Estimated by a model fitted to DFT

Q: What does surrogate HSE06 give for interstitial cobalt diffusion in MgO (Fm-3m) (rock-salt, charge +2)?
A: The migration barrier is 0.53 eV.

Q: What does ML-estimated r2SCAN give for vacancy-assisted Cu on Zn sites (with V_Zn), q = -2 in zinc-blende ZnS?
A: The long-range migration barrier is 1.45 eV.

Task: estimate the ML-estimated HSE06 result for the Pt-on-Si substitution as a nearest neighbour of a single Pd atom replacing Si in diamond cubic Si (Fd-3m) (remark: shallow levels aren't counted).
Answer: +2/+1 charge-state transition energy above the VBM 0.06 eV

Task: estimate the estimated r2SCAN result for the -1 state of the B interstitial in orthorhombic YF3.
Answer: migration barrier 1.07 eV